* Mo18H32Cl4O4 (space group P-1, no. 2): ML-r2SCAN+rVV10 m_h* 11.2 m_e
* U2CeCaRb4PSe10 (space group P-1, no. 2): ML-r2SCAN+rVV10 m_h* 10.3 m_e
* Gd2Zr2O7 (gadolinium zirconate) (space group C2/m, no. 12): ML-DFT-r2SCAN m_h* 2.59 m_e
* Cs7Zr16TiN25 (cesium zirconium titanium nitride) (space group P4/mmm, no. 123): ML-DFT-r2SCAN m_h* 0.92 m_e
* Sr3AgBiO6 (space group R-3c): ML-DFT-r2SCAN m_h* 4.6 m_e
* YSbSe6 (space group P-421m, no. 113): ML-r2SCAN+rVV10, averaged at 300 K average hole effective mass 1.12 m_e
* NaBa3MoO6 (space group C2/c): ML-r2SCAN+U m_h* 9.3 m_e
* ZnHf(BO3)2 (space group R-3): ML-r2SCAN+rVV10 m_h* 1.72 m_e
* S18H12Cl4 (space group P21/c, no. 14): ML-r2SCAN+rVV10 m_h* 4.4 m_e
* BaTiSO6 (space group P312): ML-DFT-r2SCAN m_h* 2.75 m_e
* Ca2InSbO6 (space group C2/m): ML-DFT-r2SCAN m_h* 2.10 m_e
* Sr2LuOsO6 (strontium lutetium osmium oxide) (space group P21/c, no. 14): ML-DFT-r2SCAN m_h* 2.60 m_e
* KCaAl2F9 (potassium calcium aluminum fluoride) (space group C2221, no. 20): ML-DFT-r2SCAN m_h* 16.7 m_e
* BaIn2O4 (barium indium oxide) (space group P21/m, no. 11): ML-DFT-r2SCAN m_h* 2.56 m_e
* HgTl2Br2Cl2 (space group C2/m, no. 12): ML-r2SCAN+rVV10 m_h* 1.27 m_e
* Al2MnSeS3 (space group P1, no. 1): ML-r2SCAN+rVV10 m_h* 4.0 m_e
* Al2GaScLa4O12 (space group R-3, no. 148): ML-DFT-r2SCAN m_h* 2.04 m_e
* C5H5Br2N3 (space group Pbcn): ML-r2SCAN+rVV10 m_h* 3.6 m_e
* AlYGeO5 (space group P-1, no. 2): ML-r2SCAN+U m_h* 3.4 m_e
* C8H10K4O13 (space group C2, no. 5): ML-r2SCAN+rVV10 m_h* 11.6 m_e
* Mg2Si3PbAu2C8 (space group Cc, no. 9): ML-DFT-r2SCAN m_h* 0.62 m_e
* KCr(CO3)2 (space group R-3): ML-DFT-r2SCAN m_h* 6.4 m_e
* AlMnO3 (aluminum manganese oxide) (space group P63cm, no. 185): ML-r2SCAN+U m_h* 5.4 m_e
* NaRuCl5 (space group C2/c): ML-r2SCAN+rVV10 m_h* 5.1 m_e
* TlSbSe2 (space group P-1): ML-r2SCAN+rVV10 m_h* 0.54 m_e
* Be10CdHgO12 (beryllium cadmium mercury oxide) (space group R-3, no. 148): ML-HSE06+SOC m_h* 2.31 m_e
* Rb5AuO2Cd (space group R3): ML-r2SCAN+rVV10 m_h* 5.6 m_e
* In4ScLaFr2Cl12 (space group P21, no. 4): ML-r2SCAN+rVV10 m_h* 3.13 m_e
* Ga10Mg9Si3As12P8 (space group P-42m, no. 111): ML-r2SCAN+rVV10 m_h* 0.49 m_e
* RbYbO2 (rubidium ytterbium oxide) (space group P63/mmc, no. 194): ML-DFT-r2SCAN m_h* 3.3 m_e
* WBi3Al3Sr3O15 (space group P21/c, no. 14): ML-DFT-r2SCAN m_h* 4.8 m_e
* Bi3AlS6 (bismuth aluminum sulfide) (space group Cmc21, no. 36): ML-r2SCAN+rVV10 m_h* 1.43 m_e